Estimates, from a fitted model

Columns: ML-estimated melting point [K]; ML-estimated bulk modulus [GPa]; ML-estimated average volume per atom [Å³]; ML-estimated thermal conductivity [W/(cm K)]; ML-estimated enthalpy of formation [eV/atom]
ordered Mg0.25Cd0.75I2 = 738 18.9 36 0.0059 -0.8
Hf2Zr intermetallic = 2150 102 23 0.22 -0.06
C14Cs16ZnF12Cl2O2 = 784 17.9 25 0.0064 -1.6
potassium cesium chloride (K0.06Cs0.94Cl) = 889 17.9 36 0.0071 -2.3
DyNi3N3 = 1654 184 10.8 0.15 -0.56
CaEuGeSe4 = 1271 38.1 27 0.011 -1.5
Cs3PS4 = 997 16.1 34 0.0071 -1.3
SrCe2 intermetallic = 939 16.8 43 0.080 0.01